Output of a DFT surrogate (not calculations).

[ML-r2SCAN] WYBaO6 (space group P312): bulk modulus = 81 GPa
[ML-r2SCAN] Pt3CoSc4 (space group Pmmm): bulk modulus = 137 GPa
[ML-PBEsol] ZrMn2Pt9 (space group P4/mmm): shear modulus = 98 GPa
[an ML model of a dielectric-dependent hybrid + spin-orbit coupling] CaZr0.25Sn0.75O3/La0.5Bi0.5ScO3 on KTaO3(001) (remark: this method failed a lab check): hole barrier from the first layer into the second = -1.60 eV